Machine-learning estimates for possibly hypothetical materials (not calculations):

At the ML-r2SCAN level, dilute-limit Os incorporation in hexagonal zirconium (P63/mmc) shows a solution enthalpy referenced to the pure solute element of 0.5 eV.
According to ML-r2SCAN, triclinic V5Zr2Hf3Ac10N25 (P-1) has an electron band mass of 1.0 m0.
At the ML-r²SCAN+rVV10 with HSE06 band edges level, a nitrogen-for-selenium substitution in hexagonal Te2Se (P63mc) (under the most favorable growth conditions for the defect) (remark: further charges may be stable) shows a formation energy with the Fermi level at midgap of 3.3 eV.
According to ML-r2SCAN, tetragonal Ag37Ca4Ba4 (I-42m) has a ρ(300 K) of 22 μΩ cm.
According to ML-r²SCAN+rVV10, triclinic C13H13NiKN2O3S (P-1) has a predicted energy gap of 2.1 eV.
According to ML-r2SCAN, orthorhombic Ga2Tb (Imma) has a ρ(300 K) of 31 μΩ cm.
At the ML-r2SCAN level, monoclinic CuIrCoGa (Pc) shows a predicted energy gap of 0.0 eV.
According to ML-DD-RSH-CAM with spin-orbit coupling, orthorhombic Ge19S22 (Amm2) has a predicted energy gap of 1.5 eV.